A fitted model's guesses for real and hypothetical materials:

ML-r2SCAN+rVV10 gives Ge–As–S glass (43 at.% Ge, 26 at.% As and 31 at.% S) (remark: a learned potential made the glass) a density of 4.20 g/cm³.

ML-r2SCAN+rVV10 gives indium silicon gallium oxide glass (Si/(In+Si+Ga) = 0.38, Ga/(In+Si+Ga) = 0.13) (remark: a learned potential made the glass) a density of 4.89 g/cm³.